Calculated results with some random noise added

At the approximate HSE06 level, a complex of Al on the Ga site and substitutional Al on the Zn sublattice in crystalline InGaZnO4, with Ga and Zn ordered in rows shows a binding energy for all-neutral constituents of -0.07 eV.
At the approximate HSE06 level, C at a site normally held by N directly beside the Ti-on-Si substitution in β-Si3N4 shows an energy lowering upon pairing, C_N(+1) + Ti_Si(0) → C_N–Ti_Si(+1) of -0.25 eV.
According to approximate HSE06, the first-neighbour pair formed by Ba at a site normally held by Hf and C on the O sublattice in monoclinic HfO2 (remark: Ba_Hf–C_O(-2) has rearranged away from the named sites; the host may rearrange around Ba_Hf–C_O(-2)) has a transition level below conduction band (-2/-4) of 0.94 eV.
According to approximate HSE06, a nitrogen atom at an interstitial site beside carbon at a gallium site in wurtzite GaN has a binding energy of the +1 complex of 2.33 eV.
According to approximate HSE06, the 1NN complex of Si on the B sublattice with the Si-on-B substitution in bulk hexagonal BN has an association energy for Si_B(0) + Si_B(0) → Si_B–Si_B(0) of 0.91 eV.
At the approximate HSE06 level, the N_O-Ti_Hf complex in hafnon (HfSiO4) shows a ε(+2/+1) − E_V of 1.3 eV.
According to approximate HSE06, a complex of nitrogen replacing an oxygen atom and a Zn_In substitution in bixbyite In2O3 (space group Ia-3) has a +1/-1 ionization level above the VBM of 2.39 eV.
According to approximate r2SCAN, Ca on the Sc site paired with a Sc vacancy in charge state -4 in Sc2O3 (space group Ia-3) (bixbyite) (remark: The guest and the vacancy have formal charges of one sign, so they may repel, and be kept together only by the definition) has a rate-limiting migration barrier (in all three dimensions) of 2.83 eV.
According to approximate HSE06, a complex of C in place of one O atom and a C atom occupying an O site in HfZrO4 (space group Pc) (an ordered alloy) (remark: a level of C_O–C_O may be missing) has a binding energy associated with C_O(-2) + C_O(+2) → C_O–C_O(0) of 4.9 eV.
According to approximate HSE06, an In atom occupying a Ga site paired with a Zn_Ga substitution in β-Ga2O3 has a ε(0/-1) measured down from the conduction band edge of 3.1 eV.
According to approximate HSE06, C occupying one O site immediately neighbouring one H atom in an interstitial position in alpha-quartz SiO2 has a complex binding energy, C_O(0) + H_i(+1) → C_O–H_i(+1) of 1.06 eV.
According to approximate HSE06, the first-neighbour pair formed by substitutional C on the As site and Sn occupying one In site in CuAu-I ordered InGaAs2 (space group P-4m2) (an ordered alloy) has a binding energy for E_F pinned at the conduction band's bottom of 0.71 eV.
According to approximate HSE06, a complex of C replacing an Al atom and Hf on the Al site in alpha-Al2O3 (remark: C_Al–Hf_Al(-2) has rearranged away from the named sites; C_Al–Hf_Al(-3) has rearranged away from the named sites; the host may rearrange around C_Al–Hf_Al(-3)) has a ε(-2/-3) − E_V of 6 eV.
According to approximate HSE06, N on Si's site next to interstitial F in diamond cubic Si (space group Fd-3m) has a E_B (neutral) of 2.45 eV.
According to approximate HSE06, a H_i interstitial beside a vacant Si site in ZrSiO4 (space group I41/amd) (remark: the host may rearrange around v_Si–H_i(+1); the host may rearrange around v_Si–H_i(0)) has a +1/0 thermodynamic level below the CBM of 4.85 eV.
According to approximate r2SCAN, interstitial Be atoms, q = +2 in WSe2 (bulk 2H) has an activation energy for migration (within the (0 0 1) plane) of 0.71 eV.
According to approximate HSE06, diffusing W interstitials in the +2 charge state in ZrO2 (monoclinic) has a rate-limiting migration barrier (along [1 0 1]) of 3.35 eV.
According to approximate r2SCAN, Be(i)(+2) in ZnTe (zinc-blende) has a migration barrier (in all three dimensions) of 0.76 eV.
At the approximate HSE06 level, the nearest-neighbour pair of Zn at a site normally held by Ga and Be substituting for Ga in zinc-blende GaAs shows a complex binding energy, Be_Ga(-1) + Zn_Ga(-1) → Be_Ga–Zn_Ga(-2) of -0.52 eV.
According to approximate r2SCAN, Li migration by the interstitial mechanism in BeO (space group P63mc) (wurtzite, charge +1) has a kinetic barrier to long-range diffusion (within the (0 0 1) plane) of 1.16 eV.
At the approximate r2SCAN level, sulfur hopping via vacancies in ZnO (space group P63mc) (wurtzite, on O's site, paired with a vacancy of O, charge 0) (remark: In r2SCAN, at the highest saddle, a mostly filled level lies 0.18 eV above the host's conduction edge, so with that method's gap the defect may not hold this charge there) shows a migration barrier (within the (0 0 1) plane) of 2.44 eV.
According to approximate HSE06, the Ga_Ge-N_O complex in rutile GeO2 (space group P42/mnm) has a fixed-charge binding energy for Ga_Ge(-1) + N_O(0) → Ga_Ge–N_O(-1) of 0.04 eV.
At the approximate r2SCAN level, Cu migration by the interstitial mechanism in ZnSe (space group F-43m) (zinc-blende, charge +1) shows a migration enthalpy (in all three dimensions) of 0.53 eV.
At the approximate HSE06 level, He_i with charge 0 in Y3Al5O12 (space group Ia-3d) (garnet) shows a migration barrier (along [1 -1 1]) of 0.77 eV.
At the approximate HSE06 level, a complex of Al on the Si site and interstitial O in 4H-SiC (space group P63mc) shows a position of the -1/-3 level above the VBM of 2.99 eV.
At the approximate HSE06 level, a H_i interstitial beside P in place of one Si atom in SiGe, ordered as zinc blende (the real alloy is random) (remark: P_Si–H_i(+2) can rearrange into a lower defect; P_Si(+1) can rearrange into a lower defect) shows a binding energy when E_F lies at the valence band's top of -0.24 eV.
At the approximate HSE06 level, strontium at a lanthanum site next to the oxygen vacancy in rhombohedral LaAlO3 shows a binding energy (positive if they attract) (Sr_La(-1) + v_O(0) → Sr_La–v_O(-1)) of -0.27 eV.